{"formula": "monolayer SnO/TiSe2 interface", "xc": "ML-r2SCAN+rVV10", "unrelaxed interfacial cleavage energy [J/m2]": 0.24}
{"formula": "In0.5625Al0.25Ga0.1875As–GaSb0.5As0.5 heterointerface, pseudomorphic on InP(110)", "xc": "ML-HSE06 + SOC", "remark": "this method failed a lab check", "VBO (first layer relative to the second layer) [eV]": -0.51}
{"formula": "Ca2Ni2Bi", "sg": "Fdd2", "xc": "ML-r2SCAN", "modulus of rigidity [GPa]": 23.8}
{"formula": "cubic CdS(110)/B6P(10-11) stack", "xc": "ML-r2SCAN+rVV10", "remark": "this method failed a lab check", "interface separation energy [J/m2]": 1.92}
{"formula": "Rb2InSiI4", "sg": "P2/m", "xc": "ML-r2SCAN+rVV10", "mh* [m_0]": 1.08}
{"formula": "Mg(10-10) on an AlSb(110) substrate", "xc": "ML-r2SCAN+rVV10 with HSE06 band edges", "remark": "this method failed a lab check", "n-type SBH [eV]": 0.93}
{"formula": "titanium pyroarsenate", "sg": "C2/c", "case": "Ni_Ti center, defect formation energy minimized over growth conditions", "xc": "ML-r2SCAN with HSE06 band edges", "remark": "further charges may be stable", "formation energy with the Fermi level at midgap [eV]": 1.94}
{"formula": "TaNi3–ZnS(001) interface", "xc": "ML-r2SCAN with HSE06 band edges", "remark": "this method failed a lab check", "n-type SBH [eV]": 1.23}
{"formula": "MgTe0.8125Se0.1875–MgTe heterointerface, pseudomorphic on CdTe(001)", "xc": "ML-HSE06 + SOC", "remark": "this method failed a lab check", "VBO (first layer relative to the second layer) [eV]": 0.00}
{"formula": "P21 HfZrO4(001) [ferroelectric hafnia (100)] on P-4m2 InGaAs2(100) [zincblende (110)]", "xc": "ML-r2SCAN+rVV10", "remark": "this method failed a lab check", "interface separation energy [J/m2]": 0.76}
{"formula": "Zr3Ni3Bi4", "sg": "I-43d", "xc": "ML-r2SCAN+rVV10", "remark": "without LO-TO splitting", "highest optical phonon frequency at Γ [1/cm]": 234}
{"formula": "amorphous Dy0.5Ba0.5O0.76N0.33 on GaN", "xc": "ML-r2SCAN with hybrid band edges", "remark": "a learned potential made the glass; this method failed a lab check; 4f levels left out", "ΔEc (insulator minus the semiconductor) [eV]": 0.38}
{"formula": "AlInCo2Au4", "sg": "P1", "case": "(11-2) surface", "xc": "an ML model of the study of adsorption in HSE06 (starting from r2SCAN+rVV10's structures)", "E_ads(H) from HSE06 [eV]": -0.31}
{"formula": "Be2AcSmO5", "sg": "P21/c", "xc": "ML-DD-r2SCANH with spin-orbit coupling", "remark": "4f levels left out", "predicted bandgap energy [eV]": 7.10}
{"formula": "Si16SeS3O28", "sg": "Cmcm", "xc": "ML-r2SCAN+rVV10", "modulus of rigidity [GPa]": 30.2}
{"formula": "amorphous Hf0.91Al0.09O0.69N0.843", "xc": "ML-r2SCAN", "remark": "a learned potential made the glass", "zero-frequency dielectric constant": 24.2}